Estimates from a network trained on simulations for real and hypothetical materials.

crystal & space group & system & functional & remark & result \\
\hline
Bi & R-3m & dilute O solute & ML-r²SCAN+rVV10 & - & solution energy relative to the elemental solute -0.2 eV \\
ZnAl$_2$P$_2$S & Pmn2$_1$ & - & ML-r²SCAN and PBEsol+U & - & static relative permittivity 10 \\
Sn$_7$TeP$_4$S$_{14}$ & P-1 & (001) facet, from the bulk band edges & ML-r²SCAN+rVV10 & - & ionization potential 5.5 eV \\
Mg2ZnSbAs & I422 & (110) surface & ML-r²SCAN & - & ionization potential 4.4 eV \\
Ca5GeP2 & C2 & - & ML-r²SCAN & - & ion-clamped dielectric constant 10 \\
a-Al$_2$O$_3$/Al$_3$Ni interface & - & - & ML-r²SCAN & a learned potential made the glass; this method failed a lab check & effective metal work function 3.6 eV \\
amorphous Ge$_{25}$S$_{52}$Se$_{23}$ & - & - & an ML model of a learned potential & - & mass per unit volume 2.8 g/cm^3 \\
BaCu4Se6 & C2/c & - & ML-r²SCAN & - & B$_0$ 48 GPa \\